Output of a DFT surrogate for possibly hypothetical materials

We ran an ML model of a learned potential on a-Si23.8Ta5.6Y3.6O67 and found that its ρ_mass is 3.35 g/cm3.
We ran ML-r2SCAN with HSE06's shift on a-ZrAgSe (atomic ratio Zr:Ag:Se = 32:15:53) (remark: a learned potential made the glass; this method failed a lab check) and found that its predicted Tauc band gap is 1.89 eV.
When CaSnO3 (Pnma) is calculated with ML-r2SCAN, without spin-orbit coupling, over all directions, the electron band mass is 0.41 m₀.
When Ba2IrO6 (P-421m) is calculated with ML-HSE, the predicted E_gap is 1.00 eV.
We ran ML-HSE on Cl on O's site in Sc2ZrO5 (P21/c) (remark: further charges may be stable) and found that its (+1/0) CTL above the VBM is 4.86 eV.
When the ML SnO/NbN (100) interface is calculated with ML-r2SCAN+rVV10 with HSE06 band edges (remark: this method failed a lab check), the n-type barrier height is 1.36 eV.
We ran ML-r²SCAN on Y2Ir5B4 (Fmmm) and found that its E_form is -0.81 eV atom⁻¹.
We ran ML-r2SCAN with HSE06 band edges on Si on Hf's site in HfO2 (Pca21) (remark: further charges may be stable) and found that its (0/-1) CTL above the VBM is 4.92 eV.
We ran ML-HSE on KRbS2 (P-62m) and found that its high-frequency dielectric constant is 2.94.
We ran ML-HSE on Sn_Si in Zn2TiSiN4 (I-4) (remark: further charges may be stable) and found that its (+1/0) CTL above the VBM is 0.18 eV.
When Sb_In in In2SbAs (I-42d) is calculated with ML-r2SCAN+rVV10 with HSE06 band edges (remark: further charges may be stable), the (+1/0) CTL above the VBM is 0.38 eV.
We ran ML-r²SCAN on a-Ge33.4Sc2.9O49.1N14.7 (remark: a learned potential made the glass) and found that its ΔE_form is -1.79 eV atom⁻¹.
When In (101) on a MgAl2O4 (110) substrate is calculated with ML-r2SCAN+rVV10 with HSE06 band edges (remark: this method failed a lab check), the n-type barrier height is 3.03 eV.
We ran ML-r2SCAN+rVV10 on MgCd3Se8 (P213) (remark: without LO-TO splitting) and found that its ω_max(Γ) is 281 cm-1.
We ran ML-r²SCAN on MoIr on c-BN(001) and found that its interfacial energy is 4.30 J m⁻².
When an AgCrIO6(0001) slab (P-31c) is calculated with ML-r²SCAN, the surface energy σ is 0.35 J m⁻².
When a La3KC2N(100) slab (Cmcm) is calculated with ML-r²SCAN, the E_vac − E_F is 2.35 eV.
We ran ML-r²SCAN on a Hf2TaW2C5(0001) slab (P3m1) and found that its surface energy σ is 3.33 J m⁻².
We ran ML-r2SCAN+rVV10 on CuGaS2 (101) with a Zn3P2 (100) overlayer (remark: this method failed a lab check) and found that its ideal work of separation (W_sep) is 1.03 J m⁻².
We ran ML-r²SCAN on Sc4InRh3 (R-3m) and found that its E_form is -0.87 eV atom⁻¹.
When a Hf6Cd3In6Co16(021) slab (Cmcm) is calculated with ML-r²SCAN, the surface energy σ is 1.67 J m⁻².
We ran ML-r2SCAN+rVV10 on ZnRh2O4 (100) with a Ca2Sn (001) overlayer (remark: this method failed a lab check) and found that its ideal work of separation (W_sep) is 3.77 J m⁻².
We ran ML-HSE on Tl3PbRuO5 (Cm) (remark: without LO-TO splitting) and found that its ω_max(Γ) is 692 cm-1.
When FeNi3(PO4)6 (R3) is calculated with ML-r2SCAN+U, the electron band mass is 5.2 m₀.
We ran ML-r2SCAN+U on Mn2CrSbO6 (P4/mmm) and found that its predicted E_gap is 0.68 eV.
We ran ML-r2SCAN, quasi-harmonic to first order on FeZnAl2 (Pc) and found that its α_V/3 at room temperature (r2SCAN) is 13.9 ×10⁻⁶ K⁻¹.
When DyMg2Pt3 (Immm) is calculated with ML-r²SCAN, the bulk resistivity at room temperature is 10.8 μΩ-cm.
We ran ML-r2SCAN+rVV10 on a-Ta23.2Mg13.6O46.1N17.1 (remark: a learned potential made the glass) and found that its modulus of elasticity is 125 GPa.
When Pnma LaRhO3(001) on R-3m Bi2Te2S(0001) is calculated with ML-r2SCAN+rVV10 with HSE06 band edges, the barrier height for holes going from LaRhO3 to Bi2Te2S is -0.25 eV.
When InCu3Ir12Pt3 (Imm2) is calculated with ML-r²SCAN, the compression modulus is 293 GPa.
We ran ML-r2SCAN with hybrid band edges on the Si0.6Ca0.4O1.6/4H-SiC insulator-semiconductor interface (remark: a learned potential made the glass; this method failed a lab check) and found that its barrier height for electrons going from 4H-SiC to Si0.6Ca0.4O1.6 is 1.94 eV.
When Ba2IrGaN (P42nm) is calculated with ML-r²SCAN (remark: without LO-TO splitting), the ω_max(Γ) is 709 cm-1.